Estimates, from a fitted model

For each compound: ML-estimated lattice constant a [Å]; ML-estimated Debye temperature [K]
ordered C₂Cd₀.₅Mg₀.₅N₂S₂ [I4̄] 11.4, 205
Rb₆BaSe₄ [P6₃mc] 9.5, 149
CuF₆MnRb [Fd3̄m] 9.8, 268
SOs [P63/mmc] 3.22, 347
Ca₄Ag₀.₉₄₈Mg₀.₂Ni₀.₈ [F4̄3m] 10.7, 231
Sn₁₇Mn₃₃Pd₅₀ [Fm3̄m] 5.95, 238
FeP₂MoO₉ [P4/ncc] 7.8, 428
LuFe₂B₂N [I4/mmm] 4.78, 473
RbErTe2 [R-3m] 4.47, 175
Nb₂AlC₀.₉₈Ti₀.₀₂ [P6₃/mmc] 3.09, 560
Zr2Al0.36Sn0.64C [P63/mmc] 3.36, 456
Ho₂Zr₀.₅₃Nb₀.₄₇ [P6/mmm] 6.8, 198
Sr3Al3P5 [R-3c] 9.9, 349
CaCdAsF [P4/nmm] 4.18, 302
NaTaWO₆ [Fd3̄m] 7.7, 370
In₁.₇₁Sn₀.₂₉O₃ [Ia3̄] 10.3, 421
Rb₄Nb₈GeP₄O₃₄ [P4̄m2] 8.0, 407
Pd2W [P63/mmc] 3.30, 353
RbV(HO2)2 [I-4] 7.5, 273
ErSb₂O₄Cl [P42₁2] 4.21, 318
Y4Cu2S7 [F-43m] 9.2, 299
Zn3B7O13F [R3c] 10.0, 652
SrV2Zn3H2O10 [R-3m] 6.7, 407
Na₆NI₃ [Fm3̄m] 8.1, 208
SmCPd3 [Pm-3m] 4.19, 244
KNaLaTaO₅ [P4/nmm] 5.85, 352
Mn₀.₄₆₇₅Fe₀.₀₈₂₅Pb₀.₃₃Bi₂.₁Te₄ [R3̄m] 4.39, 158
SiF₁₃ [Fm3̄c] 8.0, 196
TlYbS₂ [R3̄m] 3.89, 195
DyPFeO [P4/nmm] 3.81, 368
YPb [Pm3̄m] 4.03, 206
Pr2SSe2 [P-3m1] 5.04, 249